Crystal & Functional & Remark & Ideal work of separation [J/m²] \\
\hline
Nb (100) on a SiGe (110) substrate & ML-r2SCAN+rVV10 & this method failed a lab check & 3.66 \\
PtSb (10-10) on a MgTa$_{2}$O$_{6}$ (100) substrate & ML-r2SCAN+rVV10 & this method failed a lab check & 0.35 \\
α-W (110) on a ZnRh$_{2}$O$_{4}$ (111) substrate & ML-r2SCAN+rVV10 & this method failed a lab check & 3.42 \\
Ge (110) on a KHgF$_{3}$ (100) substrate & ML-r2SCAN+rVV10 & this method failed a lab check & 2.07 \\
tetragonal GeO$_{2}$ (101) on a Zr$_{2}$N$_{2}$S (0001) substrate & ML-r2SCAN+rVV10 & this method failed a lab check & 1.68 \\
TiGe$_{2}$ (010) on an Ir$_{2}$P (111) substrate & ML-r2SCAN+rVV10 & this method failed a lab check & 3.04 \\
Fm-3m HfB12(100) on I4/mmm XeF2(101) & ML-r2SCAN+rVV10 & this method failed a lab check & 3.30 \\
RhF$_{3}$ (01-12) on an AgTcO$_{4}$ (001) substrate & ML-r2SCAN+rVV10 & this method failed a lab check & 1.20 \\
Ru$_{5}$Si$_{3}$ (100) on a ZrTe$_{5}$ (010) substrate & ML-r2SCAN+rVV10 & this method failed a lab check & 1.76 \\
KLaTe$_{2}$ (10-14) on a Bi$_{2}$Te$_{2}$S (0001) substrate & ML-r2SCAN+rVV10 & this method failed a lab check & 0.32 \\
AlB2-type YSi$_{2}$ (11-20) on a CdZnTe$_{2}$ (112) [zincblende (110)] substrate & ML-r2SCAN+rVV10 & this method failed a lab check & 0.59 \\
rhombohedral BaTiO$_{3}$ (11-20) on a SrV$_{2}$O$_{6}$ (001) substrate & ML-r2SCAN+rVV10 & this method failed a lab check & 1.19 \\
cubic La$_{2}$O$_{3}$ (110) on a LaPt$_{2}$ (110) substrate & ML-r2SCAN+rVV10 & this method failed a lab check & 1.98 \\
NbC (100) on a WC (10-10) substrate, fit 3 & ML-r2SCAN+rVV10 & this method failed a lab check & 2.83 \\
Co$_{2}$MnSi (110) on a ZrSi$_{2}$ (010) substrate & ML-r2SCAN+rVV10 & this method failed a lab check & 3.99 \\
MgNb$_{2}$O$_{6}$ (100) on an IrP$_{3}$ (100) substrate & ML-r2SCAN+rVV10 & this method failed a lab check & 0.93 \\
I-43m Pd16S7(110) on F-43m CdTe(110) & ML-r2SCAN+rVV10 & this method failed a lab check & 1.40 \\
CaPtF$_{6}$ (01-12) on a NaI (100) substrate, fit 2 & ML-r2SCAN+rVV10 & this method failed a lab check & 0.33 \\
ErMg (110) on a CdTe (100) substrate & ML-r2SCAN+rVV10 & this method failed a lab check & 1.65 \\
Ca$_{3}$PN (110) on a Mg$_{2}$Si (110) substrate & ML-r2SCAN+rVV10 & this method failed a lab check & 1.04 \\
CaZn$_{2}$P$_{2}$ (0001) on a Cr$_{2}$O$_{3}$ (01-12) substrate, fit 2 & ML-r2SCAN+rVV10 & this method failed a lab check & 1.03 \\
P42/mnm TaO2(100) on F-43m CuBr(110) & ML-r2SCAN+rVV10 & this method failed a lab check & 0.50 \\
RbSmSe$_{2}$ (10-14) on a Ca$_{2}$Ga$_{2}$O$_{5}$ (010) substrate & ML-r2SCAN+rVV10 & this method failed a lab check & 0.97 \\
SrSn (001) on a CdP$_{2}$ (100) substrate & ML-r2SCAN+rVV10 & this method failed a lab check & 0.84 \\